{"compound": "yttrium germanide (YGe₅)", "space_group": "P6/mmm", "system": "(11-21) face", "method": "ML-DFT-r2SCAN", "surface energy [J/m2]": 0.48}
{"compound": "PdGa on AlGaAs2(001)", "method": "ML-r2SCAN with HSE06 band edges", "remark": "this method failed a lab check", "n-type Schottky barrier height [eV]": 1.03}
{"compound": "IrMnLa₇SrN₁₀", "space_group": "P4mm", "method": "ML-DFT-r2SCAN", "resistivity ρ at 300 K [uOhm cm]": 114}
{"compound": "Cr dissolved in Pt at 600 K", "method": "ML-DFT-r2SCAN", "ΔG_seg (bulk → GB) [eV]": 0.07}
{"compound": "copper vanadium fluoride (CuVF₅)", "space_group": "C2/c", "method": "ML-r2SCAN+U", "estimated band gap [eV]": 0.96}
{"compound": "P63mc ZnS(10-10) [4H polytype] on R-3c AlF3(10-14)", "method": "ML-r2SCAN+rVV10 with HSE06 band edges", "Ev(ZnS) - Ev(AlF₃) [eV]": 5.53}
{"compound": "lithium thallium oxide (LiTlO₂)", "space_group": "P-3m1", "system": "(01-11) face", "method": "ML-r2SCAN+rVV10", "surface energy [J/m2]": 0.65}
{"compound": "MgCu₂GeSe₄", "space_group": "Pmn2₁", "method": "ML-DFT-r2SCAN", "direction-averaged phonon thermal conductivity of the isotopically pure crystal at 300 K from the Boltzmann transport equation with r2SCAN [W/m·K]": 4.0}
{"compound": "tetragonal ErPO₄", "system": "Zr(Er) center", "method": "ML-r2SCAN with HSE06 band edges", "remark": "further charges may be stable; 4f levels left out", "ε(0/1−) − Ev [eV]": 7.61}
{"compound": "cesium platinum fluoride (Cs₂PtF₆)", "space_group": "P-3m1", "method": "ML-DFT-r2SCAN", "total (electronic + ionic) dielectric constant": 5.47}
{"compound": "Cs8In11I", "space_group": "R-3c", "method": "ML-r2SCAN+rVV10", "me* [mₑ]": 0.82}
{"compound": "barium platinum oxide (Ba₂Pt₃O₈)", "space_group": "C2/m", "method": "ML-DFT-HSE06", "high-frequency dielectric constant": 4.76}
{"compound": "amorphous Ge90Sr10 oxynitride with 22% N", "method": "ML-DFT-r2SCAN", "remark": "a learned potential made the glass", "formation energy per atom [eV per atom]": -1.80}
{"compound": "amorphous Ti₀.₈₃Ge₀.₁₇O₂", "method": "ML-r2SCAN+rVV10", "remark": "a learned potential made the glass", "modulus of elasticity in tension [GPa]": 109}
{"compound": "1L SnSe₂ contacted by Sn (100)", "method": "ML-r2SCAN+rVV10 with HSE06 band edges", "remark": "this method failed a lab check", "n-type Schottky barrier height [eV]": 0.06}
{"compound": "amorphous Cu₆₉Mo₃₁", "method": "ML-DFT-r2SCAN", "remark": "a learned potential made the glass; the modulus is about 15% above a fully relaxed glass's", "modulus of elasticity in tension [GPa]": 114}
{"compound": "lithium lanthanum cerium selenide (Li₂LaCeSe₄)", "space_group": "P2/m", "system": "(101) face, from the bulk band edges", "method": "ML-DFT-r2SCAN", "IP [eV]": 3.99}
{"compound": "lanthanum gallium oxide (La₃Ga₅O₁₂)", "space_group": "Ia-3d", "system": "Hᵢ center", "method": "an ML model of the study of a defect (r2SCAN, against HSE06's band edges)", "remark": "further charges may be stable", "defect formation energy E_f (EF at midgap, most favorable chemical potentials) [eV]": 0.38}
{"compound": "amorphous Si₀.₅₃La₀.₃₃Al₀.₁₄OxNy (N/(N+O) = 0.18)", "method": "ML-r2SCAN+rVV10", "remark": "a learned potential made the glass", "modulus of elasticity in tension [GPa]": 92}
{"compound": "cubic LiAlGe (110)/tetragonal AlGaAs₂ (001) [zincblende (100)]", "method": "ML-r2SCAN+rVV10 with HSE06 band edges", "Ev(LiAlGe) - Ev(AlGaAs₂) [eV]": 0.87}
{"compound": "gallium osmium oxide (GaOsO₄)", "space_group": "P2/c", "system": "neutral v(O) center, O-rich", "method": "ML-DFT-r2SCAN", "defect formation energy [eV]": 3.90}
{"compound": "Zr (0001)/BeAl₂O₄ (100) (olivine structure) interface", "method": "ML-r2SCAN+rVV10 with HSE06 band edges", "n-type Schottky barrier height [eV]": 4.10}
{"compound": "Ca2NF", "space_group": "Fd-3m", "system": "S on F's site", "method": "ML-DFT-HSE06", "remark": "further charges may be stable", "ε(0/1−) − Ev [eV]": 0.63}
{"compound": "cubic YSb (100)/orthorhombic MgTe₂O₅ (010) contact", "method": "ML-r2SCAN+rVV10 with HSE06 band edges", "remark": "this method failed a lab check", "n-type Schottky barrier height [eV]": 0.96}
{"compound": "Pr₂O₂Te", "space_group": "Pnnm", "system": "v(Te) center", "method": "ML-DD-RSH-CAM", "remark": "further charges may be stable; 4f levels left out", "ε(1+/0) − Ev [eV]": 2.19}
{"compound": "Si₀.₉N₀.₁O₂.₀₅ gate dielectric on GaAs", "method": "ML-r2SCAN with hybrid band edges", "remark": "a learned potential made the glass; this method failed a lab check", "Ec(Si₀.₉N₀.₁O₂.₀₅) - Ec(GaAs) [eV]": 3.76}
{"compound": "gold thallium sulfide (AuTlS₃)", "space_group": "Cmc2₁", "system": "(150) face", "method": "ML-r2SCAN+rVV10", "IP [eV]": 5.33}
{"compound": "PbSn0.5Ti0.5O3/La0.5Y0.5Al0.25Sc0.75O3 on SrHfO3(001)", "method": "an ML model of a dielectric-dependent hybrid + spin-orbit coupling", "remark": "this method failed a lab check", "Ev(PbSn₀.₅Ti₀.₅O₃) - Ev(La₀.₅Y₀.₅Al₀.₂₅Sc₀.₇₅O₃) [eV]": 0.78}
{"compound": "chromium vanadium telluride (CrV₂Te₄)", "space_group": "C2/m", "method": "ML-DFT-HSE06", "estimated band gap [eV]": 0.00}
{"compound": "cubic YMg (110)/hexagonal Ru (0001) junction", "method": "ML-r2SCAN+rVV10", "remark": "this method failed a lab check", "work of separation W_sep [J/m2]": 3.66}
{"compound": "In₀.₃₁₂₅Ga₀.₆₈₇₅As/AlP heterostructure on a (001) InP substrate", "method": "ML-HSE06 + spin-orbit coupling", "remark": "this method failed a lab check", "Ev(In₀.₃₁₂₅Ga₀.₆₈₇₅As) - Ev(AlP) [eV]": 0.69}
{"compound": "LaMg₂Mn₄ intermetallic", "space_group": "P4₂/mnm", "system": "(221) face", "method": "ML-DFT-r2SCAN", "surface energy [J/m2]": 1.15}